ML-r2SCAN+rVV10 with HSE06 band edges gives a Fm-3m InTe(111)/I4_1/a SrMoO4(001) stack (remark: this method failed a lab check) an electron barrier height of 0.81 eV. ML-r2SCAN+rVV10 with HSE06 band edges gives I4/mmm In(101) on Fm-3m PbSe(100) (remark: this method failed a lab check) an electron barrier height of -0.32 eV. ML-r2SCAN+rVV10 with HSE06 band edges predicts that a Fd-3m ScNi2(100)/Fm-3m CdF2(111) stack (remark: this method failed a lab check) has an electron barrier height of 0.09 eV. ML-r2SCAN+rVV10 with HSE06 band edges gives an Im-3m Ta(110)/P6_3mc BeO(10-10) stack, coincidence cell 2 (remark: this method failed a lab check) an electron barrier height of 4.72 eV. ML-r2SCAN+rVV10 with HSE06 band edges gives a Cmcm TiSi2(010)/I4/mcm BaTe2(100) stack (remark: this method failed a lab check) an electron barrier height of 0.90 eV. ML-r2SCAN+rVV10 with HSE06 band edges gives a P6_3/mmc Ti3AlC2(0001)/I4_122 CdAs2(100) stack (remark: this method failed a lab check) an electron barrier height of 0.08 eV. ML-r2SCAN+rVV10 with HSE06 band edges gives Cmce Ga(111) on Cmc21 Si2N2O(110) (remark: this method failed a lab check) an electron barrier height of 4.01 eV. ML-r2SCAN+rVV10 with HSE06 band edges predicts that C2/m CoGe(100) on Pbca PdSe2(001) (remark: this method failed a lab check) has an electron barrier height of 0.33 eV. ML-r2SCAN+rVV10 with HSE06 band edges predicts that an Ibam V6Si5(110)/F-43m ZnS(110) stack (remark: this method failed a lab check) has an electron barrier height of 1.12 eV. ML-r2SCAN+rVV10 with HSE06 band edges predicts that Fm-3m Ag(111) on Fm-3m Cs2GeF6(110), fit 2 (remark: this method failed a lab check) has an electron barrier height of 2.53 eV. ML-r2SCAN+rVV10 with HSE06 band edges predicts that a Pm-3n Nb3Ge(111)/P6_3/mmc CaIn2P2(0001) stack (remark: this method failed a lab check) has an electron barrier height of 1.03 eV. ML-r2SCAN+rVV10 with HSE06 band edges gives a Pm-3m SmRh(100)/I4_1/amd In2S3(001) stack (remark: this method failed a lab check; 4f levels left out) an electron barrier height of -0.05 eV. ML-r2SCAN+rVV10 with HSE06 band edges gives a Pm-3m FeCo(110)/Pm-3m BaSnO3(110) stack (remark: this method failed a lab check) an electron barrier height of -0.49 eV. ML-r2SCAN+rVV10 with HSE06 band edges predicts that an Im-3m Ir3Ge7(110)/Ia-3 Y2O3(110) stack (remark: this method failed a lab check) has an electron barrier height of 2.03 eV. ML-r2SCAN+rVV10 with HSE06 band edges gives a P6_3/mmc WB2(0001)/P6_3mc NiSe(10-10) stack, coincidence cell 3 (remark: this method failed a lab check) an electron barrier height of 0.65 eV. ML-r2SCAN+rVV10 with HSE06 band edges predicts that a Pm-3m PdCu3(100)/P3_121 GeO2(10-11) stack, coincidence cell 2 (remark: this method failed a lab check) has an electron barrier height of 1.46 eV. ML-r2SCAN+rVV10 with HSE06 band edges predicts that a P6/mmm YSi2(10-11)/Pm-3m SrTiO3(100) stack (remark: this method failed a lab check) has an electron barrier height of 0.24 eV. ML-r2SCAN+rVV10 with HSE06 band edges gives a Fm-3m Ag(110)/Pnma LaYO3(001) stack (remark: this method failed a lab check) an electron barrier height of 3.72 eV. ML-r2SCAN+rVV10 with HSE06 band edges predicts that Cmcm LaRh(001) on Fm-3m CdF2(110), fit 2 (remark: this method failed a lab check) has an electron barrier height of -0.03 eV. ML-r2SCAN+rVV10 with HSE06 band edges predicts that a Pm-3m Pd3Sn(111)/P4/ncc Sr3SiO5(110) stack (remark: this method failed a lab check) has an electron barrier height of 3.72 eV. ML-r2SCAN+rVV10 with HSE06 band edges gives a Pm-3m CuAu3(100)/I-42d AgInS2(101) stack (remark: this method failed a lab check) an electron barrier height of 0.29 eV. ML-r2SCAN+rVV10 with HSE06 band edges gives a P-6m2 WN(10-10)/Imm2 SrSi6N8(100) stack (remark: this method failed a lab check) an electron barrier height of 2.04 eV. ML-r2SCAN+rVV10 with HSE06 band edges predicts that a Fm-3m Ir(100)/I-42m Cu2CdSnTe4(001) stack (remark: this method failed a lab check) has an electron barrier height of 0.33 eV. ML-r2SCAN+rVV10 with HSE06 band edges predicts that a Cmcm Hf3AlN(021)/P4_12_12 SiO2(001) stack (remark: this method failed a lab check) has an electron barrier height of 2.51 eV.